- Ga1 Mn1 Pd1 (10-10) [P6_3/mmc]: ML-r2SCAN WF 4.54 eV
- Au3 Os3 Sb2 Sn1 (10-11) [P-62m]: ML-r2SCAN WF 4.69 eV